# Surrogate-model predictions for possibly hypothetical materials

When trigonal Na2MnN2 (P-3m1) is calculated with ML-DFT (PBEsol), the formation energy per atom is -0.2 eV per atom.